Estimates, from a fitted model

Table. ML-estimated H_V [GPa].
MnNbTaTiCrC₅ 20.4
CdGa₄W₂Se₁₁ 3.15
Ta₂ClB₄ 17.0
Cu3S2Te2V 3.07
K9TbTe6 0.59
Sr₂CaNiGe₂ 3.15
HoRh3P 5.1
HoIrB₄ (space group Pbam, no. 55) 19.1
Zn₂Ge 3.63
V₀.₉₇Pd₀.₀₃ 2.50
As₀.₈P₀.₂O (space group P2₁/c, no. 14) 2.17
Na₂Sr₃Si₃O₁₀ 5.8
Lu₁₂Se 1.46
AgGa(VO₃)₂ 8.4
Ge₀.₆₈Sn₀.₃₂ 4.64
Nd₀.₁₇Gd₀.₈₃P₆ 4.99
MnSi₃O₃F₁₃ 3.28
Fe₂B₂Ga (space group Cmmm, no. 65) 8.8
OSe 1.63
zirconium monogermanide 8.0
RbNC₄O₈ 1.97
Hf₅CuC₃ 10.9
Ca₁₁Si₈Ge₃ 4.53
diholmium triselenide 2.71